Surrogate-model predictions

| Compound | Space group | System | Functional | Remark | Result |
|---|---|---|---|---|---|
| baddeleyite-type hafnium oxide | - | lithium at an interstitial site complexed with tantalum on the hafnium site (Li<sub>i</sub>–Ta<sub>Hf</sub>) | estimated HSE06 hybrid DFT | shallow levels aren't counted | trap level E<sub>t</sub> − E<sub>v</sub> (2+/+) 4.24 eV |
| zinc-blende aluminum arsenide | - | aluminum vacancy defect complexed with magnesium on the aluminum site (VAl–MgAl) | ML-HSE06 hybrid DFT | - | E<sub>b</sub> (positive if bound) for Mg<sub>Al</sub> (q = -1) + Vac<sub>Al</sub> (q = -2) -> (Mg<sub>Al</sub>–Vac<sub>Al</sub>) (q = -3) -0.4 eV |
| 4H-silicon carbide | #186 | niobium on the silicon site complexed with magnesium on the silicon site (NbSi–MgSi) | surrogate HSE06 hybrid DFT | - | E<sub>b</sub> (positive if bound) for p-type limit, E<sub>F</sub> = E<sub>v</sub> 0.11 eV |
| monoclinic zirconia | #14 | lanthanum on the zirconium site complexed with iodine on the oxygen site (LaZr–IO) | ML-HSE06 hybrid DFT | shallow levels aren't counted | trap level E<sub>t</sub> − E<sub>v</sub> (2+/0) 0.96 eV |
| wurtzite aluminum nitride | #186 | oxygen at an interstitial site complexed with manganese on the aluminum site (O<sub>i</sub>–Mn<sub>Al</sub>) | surrogate HSE06 hybrid DFT | shallow levels aren't counted | trap depth E<sub>c</sub> − E<sub>t</sub> (−/2−) 2.17 eV |
| zinc-blende InP | F-43m | Mg on In's site next to Nb on In's site | estimated HSE06 hybrid DFT | - | E<sub>b</sub> (positive if bound) for n-type limit, E<sub>F</sub> = E<sub>c</sub> 0.02 eV |
| La2O3 | P-3m1 | Bi migration by the interstitial mechanism, hexagonal, charge +1 | ML-predicted r2SCAN meta-GGA | - | migration barrier 0.8 eV |
| c-boron arsenide | - | fluorine at an interstitial site complexed with calcium on the boron site (F<sub>i</sub>–Ca<sub>B</sub>) | ML-predicted HSE06 hybrid DFT | - | E<sub>b</sub> (positive if bound) for neutral pair from neutral constituents 1.85 eV |
| wurtzite gallium nitride | #186 | nitrogen-on-gallium antisite defect complexed with fluorine on the nitrogen site (NGa–FN) | ML-estimated HSE06 hybrid DFT | shallow levels aren't counted | trap level E<sub>t</sub> − E<sub>v</sub> (+/0) 2.66 eV |
| wurtzite beryllium oxide | #186 | nitrogen at an interstitial site complexed with potassium at an interstitial site (N<sub>i</sub>–K<sub>i</sub>) | surrogate HSE06 hybrid DFT | - | E<sub>b</sub> (positive if bound) for n-type limit, E<sub>F</sub> = E<sub>c</sub> 1.23 eV |
| diamond-cubic Ge | Fd-3m | interstitial K next to interstitial N | surrogate HSE06 hybrid DFT | - | E<sub>b</sub> (positive if bound) for p-type limit, E<sub>F</sub> = E<sub>v</sub> 0.31 eV |
| zinc-blende GaAs | F-43m | Sr on Ga's site next to interstitial O | ML-predicted HSE06 hybrid DFT | shallow levels aren't counted | trap level E<sub>t</sub> − E<sub>v</sub> (+/0) 0.12 eV |
| low quartz (silica) | - | phosphorus on the silicon site complexed with lutetium on the silicon site (PSi–LuSi) | estimated HSE06 hybrid DFT | - | E<sub>b</sub> (positive if bound) for Lu<sub>Si</sub> (q = 0) + P<sub>Si</sub> (q = +1) -> (Lu<sub>Si</sub>–P<sub>Si</sub>) (q = +1) 0.74 eV |
| α-Al2O3 | R-3c | La on Al's site next to Ta on Al's site | estimated HSE06 hybrid DFT | shallow levels aren't counted | trap level E<sub>t</sub> − E<sub>v</sub> (3+/2+) 0.12 eV |
| ZnTe | F-43m | F on Te's site next to Se on Te's site | estimated HSE06 hybrid DFT | - | E<sub>b</sub> (positive if bound) for n-type limit, E<sub>F</sub> = E<sub>c</sub> 0.25 eV |
| wurtzite ZnO | P63mc | Cu on Zn's site next to interstitial N | surrogate HSE06 hybrid DFT | - | E<sub>b</sub> (positive if bound) for Cu<sub>Zn</sub> (q = 0) + N<sub>i</sub> (q = 0) -> (Cu<sub>Zn</sub>–N<sub>i</sub>) (q = 0) 0.64 eV |
| diamond (carbon) | - | substitutional sodium complexed with substitutional arsenic (NaC–AsC) | surrogate HSE06 hybrid DFT | - | E<sub>b</sub> (positive if bound) for n-type limit, E<sub>F</sub> = E<sub>c</sub> 3.41 eV |
| zinc-blende gallium phosphide | - | Vac<sub>P</sub>-mediated Si<sub>P</sub> diffusion, charge state -1 | ML-HSE06 hybrid DFT | - | migration barrier 2.77 eV |
| cubic yttrium oxide | - | hydrogen at an interstitial site complexed with zinc on the yttrium site (H<sub>i</sub>–Zn<sub>Y</sub>) | ML-HSE06 hybrid DFT | - | E<sub>b</sub> (positive if bound) for neutral pair from neutral constituents 5.02 eV |
| diamond cubic Si | Fd-3m | interstitial Cu next to interstitial F | ML-estimated HSE06 hybrid DFT | - | E<sub>b</sub> (positive if bound) for n-type limit, E<sub>F</sub> = E<sub>c</sub> 0.75 eV |
| Cu2O | Pn-3m | Na on Cu's site next to Y on Cu's site | ML-predicted HSE06 hybrid DFT | shallow levels aren't counted | trap level E<sub>t</sub> − E<sub>v</sub> (2+/+) 1.27 eV |
| zinc-blende GeSi | - | manganese at an interstitial site complexed with boron on the silicon site (Mn<sub>i</sub>–B<sub>Si</sub>), ordered mixed crystal | ML-HSE06 hybrid DFT | - | E<sub>b</sub> (positive if bound) for n-type limit, E<sub>F</sub> = E<sub>c</sub> 0.3 eV |
| bixbyite indium oxide | - | migration of the boron interstitial, charge state -1 | ML-estimated r2SCAN meta-GGA | - | migration barrier 1.94 eV |
| CuAu-type As<sub>2</sub>GaIn | - | lithium on the gallium site complexed with iron on the gallium site (LiGa–FeGa), ordered mixed crystal | surrogate HSE06 hybrid DFT | - | E<sub>b</sub> (positive if bound) for Fe<sub>Ga</sub> (q = 0) + Li<sub>Ga</sub> (q = -2) -> (Fe<sub>Ga</sub>–Li<sub>Ga</sub>) (q = -2) 0 eV |
| rutile titanium dioxide | #136 | manganese on the titanium site complexed with gallium on the titanium site (MnTi–GaTi) | estimated HSE06 hybrid DFT | shallow levels aren't counted | trap level E<sub>t</sub> − E<sub>v</sub> (+/0) 0.48 eV |
| cubic CaF<sub>2</sub> (calcium fluoride) | #225 | fluorine vacancy defect complexed with sulfur on the fluorine site (VF–SF) | surrogate HSE06 hybrid DFT | - | E<sub>b</sub> (positive if bound) for E<sub>F</sub> = E<sub>v</sub> + E<sub>g</sub>/2 1.55 eV |
| α-quartz germanium dioxide | #152 | tungsten on the germanium site complexed with aluminum on the germanium site (WGe–AlGe) | estimated HSE06 hybrid DFT | - | E<sub>b</sub> (positive if bound) for Al<sub>Ge</sub> (q = -1) + W<sub>Ge</sub> (q = 0) -> (Al<sub>Ge</sub>–W<sub>Ge</sub>) (q = -1) 0.13 eV |
| monoclinic InGaZnO<sub>4</sub> (IGZO) | #10 | fluorine at an interstitial site complexed with arsenic on the gallium site (F<sub>i</sub>–As<sub>Ga</sub>), ordered mixed crystal | ML-predicted HSE06 hybrid DFT | shallow levels aren't counted | trap level E<sub>t</sub> − E<sub>v</sub> (2+/+) 0.11 eV |
| h-BN | P63/mmc | Y on B's site next to interstitial Li | estimated HSE06 hybrid DFT | - | E<sub>b</sub> (positive if bound) for neutral pair from neutral constituents 2.11 eV |
| cubic Sc2O3 | Ia-3 | Al on Sc's site next to Zn on Sc's site | surrogate HSE06 hybrid DFT | - | E<sub>b</sub> (positive if bound) for n-type limit, E<sub>F</sub> = E<sub>c</sub> 0.28 eV |
| TaN | P-6m2 | As migration by the vacancy mechanism, WC-type, on Ta's site, paired with a vacancy of Ta | ML-predicted r2SCAN meta-GGA | - | migration barrier 3.07 eV |
| rutile tin dioxide | - | migration of the germanium interstitial, charge state 0 | ML-estimated r2SCAN meta-GGA | - | migration barrier 0.68 eV |